1. Er3NiRhSi4 (P-6), (0001) surface: ML-r2SCAN+rVV10 E_vac − E_F 3.35 eV
2. SmTiN2 (102) (Pmmn, orthorhombic): ML-DFT (r2SCAN) E_vac − E_F 2.87 eV
3. Ti4Si3Sb2 (10-11) (P-3m1, trigonal): ML-DFT (r2SCAN) E_vac − E_F 4.35 eV
4. SiSn2Se9 (10-10) (P-62m, hexagonal): ML-DFT (r2SCAN) E_vac − E_F 5.31 eV
5. ScS (101) (Immm, orthorhombic): ML-DFT (r2SCAN) E_vac − E_F 3.14 eV
6. ScV4N6 (10-1) (C2/m, monoclinic): ML-DFT (r2SCAN) E_vac − E_F 3.65 eV
7. BaTh3As4 (10-11) (R-3m, rhombohedral): ML-r2SCAN+rVV10 E_vac − E_F 2.91 eV
8. Li3Cd (110) (I4/mmm, tetragonal): ML-DFT (r2SCAN) E_vac − E_F 3.06 eV